# ML estimates for known or invented materials

* O5 Sc2 Si1 (I41/amd, tetragonal): ML-r²SCAN Poisson ratio (ν) 0.281